Machine-learning estimates for real and hypothetical materials:

We ran ML-HSE06+D3 on Ag2Rb2TeS (#51) and found that its calculated density is 5.11 g/cm^3. When F-43m InP(111)B on R-3m CaCN2(01-12) is calculated with ML-r2SCAN+rVV10 with HSE06 band edges, the conduction band offset of InP with respect to CaCN2 is -2.06 eV. When TaThBiO6 (#100) is calculated with ML-r2SCAN, the V/N is 14.5 Å³ per atom. We ran ML-r2SCAN+rVV10 on Pm-3m LuMg(100) on P6/mmm ZrB2(0001) and found that its minimum interfacial distance is 2.45 angstrom.